Output of a DFT surrogate for possibly hypothetical materials (not first-principles results)

Formula, Functional, Vertical distance across the interface [Å]
CuPd(110) on top of rutile-type RuO2(101), ML-r2SCAN+rVV10, 1.67
Ni(111) on VN(001) (rock salt structure), ML-r2SCAN+rVV10, 1.93